Surrogate-model predictions

{"compound": "SnO2", "space_group": "P42/mnm", "system": "vanadium migration by the interstitial mechanism, rutile, charge +5", "method": "estimated HSE", "migration barrier [eV]": 0.68}
{"compound": "garnet Y3Al5O12", "space_group": "Ia-3d, cubic", "system": "Ge_i diffusion, -2 charge state", "method": "ML-r²SCAN", "migration barrier [eV]": 0.87}
{"compound": "zincblende zinc telluride", "space_group": "F-43m, cubic", "system": "Se_i diffusion, +1 charge state", "method": "estimated r²SCAN", "migration barrier [eV]": 0.62}
{"compound": "diamond-cubic carbon", "space_group": "Fd-3m, cubic", "system": "Cr_i diffusion, neutral", "method": "ML-estimated HSE", "migration barrier [eV]": 2.57}
{"compound": "zincblende gallium monoarsenide", "space_group": "F-43m, cubic", "system": "Cr_i diffusion, neutral", "method": "surrogate r²SCAN", "migration barrier [eV]": 0.59}
{"compound": "ordered zincblende Si0.5Ge0.5", "space_group": "F-43m, cubic", "system": "Ru_i diffusion, +1 charge state", "method": "surrogate HSE", "migration barrier [eV]": 0.92}
{"compound": "cuprite red copper oxide", "space_group": "Pn-3m, cubic", "system": "N_i diffusion, +3 charge state", "method": "surrogate r²SCAN", "migration barrier [eV]": 0.98}
{"compound": "4H-carborundum", "space_group": "P63mc, hexagonal", "system": "v_Si-mediated Bi_Si diffusion, -1 charge state", "method": "ML-estimated r²SCAN", "migration barrier [eV]": 4.33}